Estimates, from a fitted model

For each compound: ML-estimated Debye θ [K]; ML-estimated volume per atom [Å³]; ML-estimated polycrystalline bulk modulus [GPa]; ML-estimated melting temperature T_m [K]
Mg(MnAg)$_{6}$: 284, 16.7, 85, 1300
SnPRh$_{2}$: 301, 15.5, 162, 1500
cubic MgZn$_{6}$Te$_{7}$ (F$\bar{4}$3m, cubic): 216, 29, 48.3, 1400
Sr3NiRhC6: 328, 16.9, 76, 1500
HoB$_{3}$Te: 382, 14.5, 87, 2200
La$_{21}$In$_{7}$Fe$_{8}$N$_{12}$: 244, 22, 79, 1400
Pr2Ti3Si5: 474, 18.1, 111, 2000
HoInS$_{3}$: 253, 23, 68, 1400
InH$_{5}$C$_{2}$S: 224, 12.8, 11.3, 440
NbCdNi$_{2}$: 245, 14.4, 154, 1400
Al5Pd: 444, 16.5, 104, 1100
Sn3I5: 121, 37, 18.6, 590
orthorhombic TaRuAs (Pnma, orthorhombic): 329, 15.2, 213, 2000
EuInNi$_{4}$: 269, 15.1, 121, 1400
Ba$_{2}$NiH$_{4}$SeO$_{8}$: 316, 12.2, 47.6, 1000
RbCo$_{2}$As$_{2}$: 251, 20, 48.7, 1300